Estimates, from a fitted model

Columns: ML-estimated band gap [eV]; ML-estimated coefficient of thermal expansion [10⁻⁶/K]
Ba2NiSO6 = 3.94 14.3
Sr2MnSi2Se6O = 2.98 11.7
BaNa3Sb3Cu2 = 0.67 27.1
P2_1/c Na2CuH4(CrO5)2 = 2.03 18.9
InSnAsTe = 0.19 12.8
TiFO = 1.49 12.5
I4_1/amd Ho4Ge2Se3O7 = 2.69 10.0
In0.95Ga0.05Sb = 0.23 5.5